Estimated by a model fitted to DFT

silicon, complex of Zr replacing a Si atom and a C atom at an interstitial site by ML-HSE06 (remark: shallow levels aren't counted) -> position of the 0/-1 level above the VBM 1.02 eV
4H-SiC, Mn_i-Mn_i pair by ML-predicted HSE06 (remark: shallow levels aren't counted) -> transition level above valence band (+2/+1) 1.75 eV
polar orthorhombic HfO2, In_Hf-O_i complex by ML-estimated HSE06 (remark: shallow levels aren't counted) -> ε(+2/+1) above the valence band maximum 0.52 eV
α-Al2O3, single Ga atom replacing Al immediately neighbouring one Re atom in place of a host Al atom by ML-predicted HSE06 (remark: shallow levels aren't counted) -> ε(-2/-3) − E_V 7.9 eV